Estimates, from a fitted model

# ML-estimated volume per atom [Å³]; ML-estimated formation enthalpy [eV atom⁻¹]
Al₄Pu₅ = 22.5 -0.41
NiNpTe₃ = 25.6 -0.74
CoThC (P4₂/mmc) = 16.47 -0.47
Th₀.₀₃U₀.₉₇AlRh = 18.95 -0.67
URb₂Te₃ = 40.4 -1.22
UO₂F = 14.83 -3.62